interface of In$_x$Ga$_{1-x}$P (x = 0.5) with InP on GaAs$_{0.25}$P$_{0.75}$(110) by ML-HSE06 + spin-orbit coupling (remark: this method failed a lab check) -> electron barrier from In$_{0.5}$Ga$_{0.5}$P into InP -0.38 eV
interface of Si with Si on GaAs(001) by ML-HSE06 + spin-orbit coupling (remark: this method failed a lab check) -> electron barrier from the first layer into the second layer 0.01 eV
interface of AlAs$_{1-x}$Sb$_x$ (x = 0.1875) with Zn$_{0.9375}$Mg$_{0.0625}$S$_{0.1875}$Se$_{0.8125}$ on Si(001) by ML-HSE06 + spin-orbit coupling (remark: this method failed a lab check) -> electron barrier from AlAs$_{0.8125}$Sb$_{0.1875}$ into Zn$_{0.9375}$Mg$_{0.0625}$S$_{0.1875}$Se$_{0.8125}$ 0.11 eV
interface of GaAs$_{1-x}$Sb$_x$ (x = 0.3125) with AlAs on Al$_{0.4375}$Ga$_{0.5625}$As(110) by ML-HSE06 + spin-orbit coupling (remark: this method failed a lab check) -> electron barrier from GaAs$_{0.6875}$Sb$_{0.3125}$ into AlAs -0.01 eV
Mg0.125Zn0.875O/GaN on GaN(10−10) by ML-HSE06 + spin-orbit coupling (remark: this method failed a lab check) -> electron barrier from Mg$_{0.125}$Zn$_{0.875}$O into GaN 0.18 eV
interface of GaAs$_{1-x}$Sb$_x$ (x = 0.9375) with In$_x$Al$_{1-x}$P (x = 0.75) on InP(001) by ML-HSE06 + spin-orbit coupling (remark: this method failed a lab check) -> electron barrier from GaAs$_{0.0625}$Sb$_{0.9375}$ into In$_{0.75}$Al$_{0.25}$P -0.19 eV
interface of In$_x$Al$_{1-x}$P (x = 0.25) with Al$_{0.3125}$Ga$_{0.6875}$As$_{0.875}$P$_{0.125}$ on Ge(110) by ML-HSE06 + spin-orbit coupling (remark: this method failed a lab check) -> electron barrier from In$_{0.25}$Al$_{0.75}$P into Al$_{0.3125}$Ga$_{0.6875}$As$_{0.875}$P$_{0.125}$ 0.27 eV
interface of GaAs with In$_{0.75}$Ga$_{0.25}$As$_{0.0625}$P$_{0.9375}$ on InP(001) by ML-HSE06 + spin-orbit coupling (remark: this method failed a lab check) -> electron barrier from GaAs into In$_{0.75}$Ga$_{0.25}$As$_{0.0625}$P$_{0.9375}$ 0.11 eV
interface of MgSe$_{1-x}$Te$_x$ (x = 0.9375) with MgTe on In$_{0.75}$Al$_{0.25}$Sb(110) by ML-HSE06 + spin-orbit coupling (remark: this method failed a lab check) -> electron barrier from MgSe$_{0.0625}$Te$_{0.9375}$ into MgTe 0.13 eV
interface of AlN with In$_x$Ga$_{1-x}$N (x = 0.1875) on AlN(0001) by ML-HSE06 + spin-orbit coupling (remark: this method failed a lab check) -> electron barrier from AlN into In$_{0.1875}$Ga$_{0.8125}$N -1.58 eV
interface of InAs$_{1-x}$P$_x$ (x = 0.25) with Al$_x$Ga$_{1-x}$As (x = 0.5) on GaAs(001) by ML-HSE06 + spin-orbit coupling (remark: this method failed a lab check) -> electron barrier from InAs$_{0.75}$P$_{0.25}$ into Al$_{0.5}$Ga$_{0.5}$As 0.89 eV
interface of In$_x$Ga$_{1-x}$As (x = 0.4375) with In$_{0.5}$Al$_{0.1875}$Ga$_{0.3125}$As on In$_{0.5}$Al$_{0.5}$As(001) by ML-HSE06 + spin-orbit coupling (remark: this method failed a lab check) -> electron barrier from In$_{0.4375}$Ga$_{0.5625}$As into In$_{0.5}$Al$_{0.1875}$Ga$_{0.3125}$As 0.16 eV
interface of AlP with Hg$_{0.25}$Zn$_{0.5}$Mg$_{0.25}$S on GaAs(001) by ML-HSE06 + spin-orbit coupling (remark: this method failed a lab check) -> electron barrier from AlP into Hg$_{0.25}$Zn$_{0.5}$Mg$_{0.25}$S -0.13 eV
GaAs/AlAs0.3125Sb0.6875 on GaAs(001) by ML-HSE06 + spin-orbit coupling (remark: this method failed a lab check) -> electron barrier from GaAs into AlAs$_{0.3125}$Sb$_{0.6875}$ -0.01 eV
interface of Al$_{0.8125}$Ga$_{0.1875}$As$_{0.875}$P$_{0.125}$ with GaAs$_{1-x}$Sb$_x$ (x = 0.5625) on Ge(110) by ML-HSE06 + spin-orbit coupling (remark: this method failed a lab check) -> electron barrier from Al$_{0.8125}$Ga$_{0.1875}$As$_{0.875}$P$_{0.125}$ into GaAs$_{0.4375}$Sb$_{0.5625}$ -0.08 eV
interface of Al$_{0.125}$Ga$_{0.875}$As$_{0.375}$Sb$_{0.625}$ with Hg$_{0.0625}$Zn$_{0.9375}$Se$_{0.9375}$Te$_{0.0625}$ on Si(001) by ML-HSE06 + spin-orbit coupling (remark: this method failed a lab check) -> electron barrier from Al$_{0.125}$Ga$_{0.875}$As$_{0.375}$Sb$_{0.625}$ into Hg$_{0.0625}$Zn$_{0.9375}$Se$_{0.9375}$Te$_{0.0625}$ -0.16 eV